{"compound": "film of AuSn4(001) on Cu2ZnSiTe4(001)", "method": "ML-r2SCAN+rVV10", "remark": "this method failed a lab check", "work of separation [J/m²]": 0.63}